Surrogate-model predictions

* alpha-quartz SiO2 (P3221), one Cu atom in place of a host Si atom and the Si interstitial side by side: ML-predicted HSE06 (remark: shallow levels aren't counted) ε(+2/+1) referenced to the valence band edge 0.2 eV
* 4H-SiC, substitutional F on the C sublattice next to S substituting for Si: surrogate HSE06 (remark: shallow levels aren't counted) transition level above valence band (+3/+2) 1 eV
* diamond cubic Si (Fd-3m), nearest-neighbor pair of a vacant Si site and Al substituting for Si: ML-estimated HSE06 (remark: shallow levels aren't counted) transition level for 0/-1 relative to the VBM 0.57 eV
* zinc-blende GaSb, Se on interstitial sites carrying total charge 0: ML-predicted r2SCAN rate-limiting migration barrier 0.8 eV